monoclinic Rb2SrPaGa2Te9 in P2/m, No. 10, Rb vacancy defect (v(Rb)), under the most favorable growth conditions for the defect; ML-r2SCAN+rVV10 with HSE06 band edges (remark: further charges may be stable); formation energy with Fermi level in mid gap: 0.42 eV
Ag2Ga2Se3S in C2, Sb on S's site, in the growth that favours it most; ML-r2SCAN with HSE06 band edges (remark: further charges may be stable); formation energy with Fermi level in mid gap: 1.22 eV
tetragonal Nb2NiRuSn2 in I-42d, No. 122, Si at an interstitial site (Si(i)), under the most favorable growth conditions for the defect; ML-r2SCAN with HSE06 band edges (remark: further charges may be stable); formation energy with Fermi level in mid gap: 2.45 eV
titanite-type CaAlTaO5, Mn on the Al site (Mn(Al)), under the most favorable growth conditions for the defect; ML-r2SCAN with HSE06 band edges (remark: further charges may be stable); formation energy with Fermi level in mid gap: 0.42 eV
rhombohedral ordered Cd0.5Zn0.5Te in R3m, No. 160, H at an interstitial site (H(i)); an ML model of the study of a defect (r2SCAN, against HSE06's band edges) (remark: further charges may be stable); defect's formation energy in mid-gap, under the growth that favours it: 2.00 eV
cubic ordered Sr2Mg0.5Zn0.5O3 in P2_13, No. 198, O vacancy defect (v(O)); an ML model of the study of a defect (r2SCAN, against HSE06's band edges) (remark: further charges may be stable); defect's formation energy in mid-gap, under the growth that favours it: 1.15 eV
rhombohedral Tl3Y3NpS8 in R-3m, No. 166, S on the Tl site (S(Tl)), under the most favorable growth conditions for the defect; ML-r2SCAN+rVV10 with HSE06 band edges (remark: further charges may be stable); formation energy with Fermi level in mid gap: 0.98 eV
tetragonal Zn4Sb2Te3 in P-4m2, No. 115, W on the Sb site (W(Sb)), under the most favorable growth conditions for the defect; ML-r2SCAN+rVV10 with HSE06 band edges (remark: further charges may be stable); formation energy with Fermi level in mid gap: 3.72 eV
orthorhombic Ba2In2O4(O2) in Amm2, No. 38, interstitial In (In(i)), under the most favorable growth conditions for the defect; ML-r2SCAN with HSE06 band edges (remark: further charges may be stable); formation energy with Fermi level in mid gap: 3.08 eV
triclinic Cs2Ag2HfTe4 in P-1, No. 2, interstitial Te (Te(i)); an ML model of the study of a defect (r2SCAN+rVV10, against HSE06's band edges) (remark: further charges may be stable); defect's formation energy in mid-gap, under the growth that favours it: 0.94 eV
orthorhombic Cs3TlO2 in Pmmn, No. 59, interstitial O (O(i)), under the most favorable growth conditions for the defect; ML-r2SCAN with HSE06 band edges (remark: further charges may be stable); formation energy with Fermi level in mid gap: 0.60 eV
orthorhombic RuTe2 (ruthenium ditelluride) in Pnnm, No. 58, P on the Te site (P(Te)), under the most favorable growth conditions for the defect; ML-r2SCAN with HSE06 band edges (remark: further charges may be stable); formation energy with Fermi level in mid gap: 0.72 eV
rhombohedral CaGa2P2 in R-3m, No. 166, H at an interstitial site (H(i)); an ML model of the study of a defect (r2SCAN, against HSE06's band edges) (remark: further charges may be stable); defect's formation energy in mid-gap, under the growth that favours it: 1.38 eV
Sr7CaNb4O18 in C2/c, interstitial Sr, in the growth that favours it most; ML-r2SCAN with HSE06 band edges (remark: further charges may be stable); formation energy with Fermi level in mid gap: 1.02 eV
cubic ordered CdTe0.75Se0.25 in P-43m, No. 215, Te vacancy defect (v(Te)), under the most favorable growth conditions for the defect; ML-r2SCAN+rVV10 with HSE06 band edges (remark: further charges may be stable); formation energy with Fermi level in mid gap: 1.62 eV
monoclinic GeP (germanium monophosphide) in C2/m, No. 12, O at an interstitial site (O(i)); an ML model of the study of a defect (r2SCAN+rVV10, against HSE06's band edges) (remark: further charges may be stable); defect's formation energy in mid-gap, under the growth that favours it: 1.25 eV
Sb4(As2Se6)3 in P21/c, As vacancy, in the growth that favours it most; ML-r2SCAN+rVV10 with HSE06 band edges (remark: further charges may be stable); formation energy with Fermi level in mid gap: 0.72 eV
monoclinic GeTeS in P2_1/c, No. 14, Cu at an interstitial site (Cu(i)); an ML model of the study of a defect (r2SCAN+rVV10, against HSE06's band edges) (remark: further charges may be stable); defect's formation energy in mid-gap, under the growth that favours it: 0.65 eV
tetragonal Ca4Bi2O in I4/mmm, No. 139, H at an interstitial site (H(i)); an ML model of the study of a defect (r2SCAN+rVV10, against HSE06's band edges) (remark: further charges may be stable); defect's formation energy in mid-gap, under the growth that favours it: 1.19 eV
cubic La2Hf2O7 (lanthanum hafnium oxide) in Fd-3m, No. 227, C on the O site (C(O)); an ML model of the study of a defect (r2SCAN, against HSE06's band edges) (remark: further charges may be stable); defect's formation energy in mid-gap, under the growth that favours it: 3.14 eV
rhombohedral Y2MnCrW4O18 in R3, No. 146, N on the O site (N(O)), under the most favorable growth conditions for the defect; ML-r2SCAN with HSE06 band edges (remark: further charges may be stable); formation energy with Fermi level in mid gap: 2.51 eV
cubic BeZnC in F-43m, No. 216, H at an interstitial site (H(i)), under the most favorable growth conditions for the defect; ML-r2SCAN with HSE06 band edges (remark: further charges may be stable); formation energy with Fermi level in mid gap: 2.05 eV
tetragonal ordered Mg0.25Zn0.75Se in I-42m, No. 121, Zn on the Mg site (Zn(Mg)), under the most favorable growth conditions for the defect; ML-r2SCAN with HSE06 band edges (remark: further charges may be stable); formation energy with Fermi level in mid gap: -0.06 eV
cubic ordered MgSe0.875S0.125 in F-43m, No. 216, F on the S site (F(S)), under the most favorable growth conditions for the defect; ML-r2SCAN+rVV10 with HSE06 band edges (remark: further charges may be stable); formation energy with Fermi level in mid gap: 0.76 eV
monoclinic BeAs2 in C2/c, No. 15, Ge on the As site (Ge(As)), under the most favorable growth conditions for the defect; ML-r2SCAN with HSE06 band edges (remark: further charges may be stable); formation energy with Fermi level in mid gap: 0.70 eV
MgGeP2 in I-42d, interstitial Ge, in the growth that favours it most; ML-r2SCAN with HSE06 band edges (remark: further charges may be stable); formation energy with Fermi level in mid gap: 3.29 eV
monoclinic LaScGeO5 in C2, No. 5, interstitial La (La(i)), under the most favorable growth conditions for the defect; ML-r2SCAN with HSE06 band edges (remark: further charges may be stable); formation energy with Fermi level in mid gap: 3.76 eV
triclinic FeMoS4·H2S in P-1, No. 2, F on the S site (F(S)), under the most favorable growth conditions for the defect; ML-r2SCAN with HSE06 band edges (remark: further charges may be stable); formation energy with Fermi level in mid gap: 1.25 eV
orthorhombic Ti3PdO8 in C222, No. 21, N on the O site (N(O)), under the most favorable growth conditions for the defect; ML-r2SCAN with HSE06 band edges (remark: further charges may be stable); formation energy with Fermi level in mid gap: 4.54 eV
rhombohedral CaGeO3 (calcium metagermanate) in R-3, No. 148, Cl at an interstitial site (Cl(i)); an ML model of the study of a defect (r2SCAN, against HSE06's band edges) (remark: further charges may be stable); defect's formation energy in mid-gap, under the growth that favours it: 5.02 eV
cubic La2Pt2O7 in Fd-3m, No. 227, Mg on the La site (Mg(La)); an ML model of the study of a defect (r2SCAN, against HSE06's band edges) (remark: further charges may be stable); defect's formation energy in mid-gap, under the growth that favours it: 0.82 eV
BaGeTeO6 in P312, Al on Ge's site, in the growth that favours it most; ML-r2SCAN with HSE06 band edges (remark: further charges may be stable); formation energy with Fermi level in mid gap: 0.45 eV